At the ML-DD-RSH-CAM level, substitutional Al on the Pb site (Al_Pb) in palmierite (potassium lead sulfate) (remark: further charges may be stable) shows a transition level ε(0/−1) measured from the VBM of 6.27 eV. At the ML-r2SCAN with HSE06 band edges level, substitutional N on the O site (N_O) in monoclinic calcium gallate (remark: further charges may be stable) shows a transition level ε(0/−1) measured from the VBM of 2.96 eV. At the ML-r2SCAN+rVV10 with HSE06 band edges level, substitutional Cr on the Sn site (Cr_Sn) in tin monoxide [No. 29] (remark: further charges may be stable) shows a transition level ε(0/−1) measured from the VBM of 1.53 eV. At the ML-r2SCAN+rVV10 with HSE06 band edges level, substitutional Po on the F site (Po_F) in SrSb2F12 [No. 2] (remark: further charges may be stable) shows a transition level ε(0/−1) measured from the VBM of 5.92 eV. At the ML-hybrid DFT (HSE06) level, N on S's site in Mn2P2S6 [C2/m] (remark: further charges may be stable) shows a transition level ε(0/−1) measured from the VBM of 0.76 eV. At the ML-hybrid DFT (HSE06) level, Al on Sn's site in BaGaSnH [P3m1] (remark: further charges may be stable) shows a transition level ε(0/−1) measured from the VBM of 0.16 eV. At the ML-r2SCAN+rVV10 with HSE06 band edges level, Si on As's site in InAsS4 [I-4] (remark: further charges may be stable) shows a transition level ε(0/−1) measured from the VBM of 0.85 eV. At the ML-r2SCAN with HSE06 band edges level, Li on Mg's site in MgZr2O5 [P-1] (remark: further charges may be stable) shows a transition level ε(0/−1) measured from the VBM of 1.14 eV. At the ML-r2SCAN+rVV10 with HSE06 band edges level, substitutional N on the S site (N_S) in arsenic trisulfide [No. 14] (remark: further charges may be stable) shows a transition level ε(0/−1) measured from the VBM of 0.82 eV. According to ML-hybrid DFT (HSE06), substitutional Nb on the Hf site (Nb_Hf) in hafnium oxide [No. 29] (remark: further charges may be stable) has a transition level ε(0/−1) measured from the VBM of 4.23 eV. At the ML-r2SCAN with HSE06 band edges level, substitutional Al on the Ti site (Al_Ti) in Ag2Ti4O9 [No. 12] (remark: further charges may be stable) shows a transition level ε(0/−1) measured from the VBM of 0.77 eV. At the ML-r2SCAN with HSE06 band edges level, a S antisite on the In site (S_In) in NaInS2 [No. 33] (remark: further charges may be stable) shows a transition level ε(0/−1) measured from the VBM of 1.59 eV. At the ML-r2SCAN with HSE06 band edges level, substitutional Al on the Ge site (Al_Ge) in germanium dioxide [No. 136] (remark: further charges may be stable) shows a transition level ε(0/−1) measured from the VBM of 0.66 eV. At the ML-r2SCAN with HSE06 band edges level, substitutional Pd on the Nb site (Pd_Nb) in strontium bismuth niobate [No. 36] (remark: further charges may be stable) shows a transition level ε(0/−1) measured from the VBM of 1.29 eV. At the ML-hybrid DFT (HSE06) level, substitutional Cr on the Ta site (Cr_Ta) in tantalum pentoxide [No. 12] (remark: further charges may be stable) shows a transition level ε(0/−1) measured from the VBM of 1.59 eV. At the ML-r2SCAN with HSE06 band edges level, substitutional N on the O site (N_O) in xenotime erbium phosphate (remark: further charges may be stable; 4f levels left out) shows a transition level ε(0/−1) measured from the VBM of 2.92 eV.